Neural-network predictions for materials that may not exist (not simulated directly):

formula & space group & theory & remark & result \\
\hline
Sr(111) on Al2O3(100) (β-gallia structure) & - & ML-r2SCAN+rVV10 & this method failed a lab check & work of separation 0.48 J/m^2 \\
iron vanadium sulfide (FeV$_2$S$_4$) & #12 & ML-r2SCAN & - & room-temperature resistivity 113 micro-ohm cm \\
Ti3Ni3Pd9Ru & P4/mmm & ML-r2SCAN & - & formation energy per atom -0.40 eV atom⁻¹ \\
single-layer PtSe$_2$ in contact with RuAl(110) & - & ML-r2SCAN+rVV10 with HSE06 band edges & this method failed a lab check & n-type SBH 1.11 eV \\
Ge(110) contacted by ScGa & - & ML-r2SCAN & - & specific interfacial energy -0.38 J/m^2 \\
TiN(100)/cubic CdSe(110) interface & - & ML-r2SCAN+rVV10 with HSE06 band edges & this method failed a lab check & n-type SBH -0.17 eV \\
single-layer Bi$_2$Se$_3$ in contact with Zn(0001) & - & ML-r2SCAN+rVV10 with HSE06 band edges & this method failed a lab check & n-type SBH -0.78 eV \\
SrCaVO(PO$_4$)$_2$ & #14 & ML-r2SCAN+U & - & hole eff. mass 20.2 m_e \\
TiZrAl$_2$C$_2$N$_2$(114) surface & #139 & ML-r2SCAN & - & specific surface energy 1.66 J/m^2 \\
Ge$_{57}$Sb$_{20}$Te$_{23}$ glass & - & ML-r2SCAN+rVV10 & a learned potential made the glass & energy of formation ΔE$_f$ 0.13 eV atom⁻¹ \\
intermetallic NbMnAl$_2$ & #225 & ML-r2SCAN, quasi-harmonic to first order & - & average linear CTE at 300 K (r2SCAN) 11.0 ×10⁻⁶ K⁻¹ \\
ordered In$_{0.125}$Ga$_{0.875}$Sb & #216 & ML-r2SCAN+rVV10 & - & hole eff. mass 0.301 m_e \\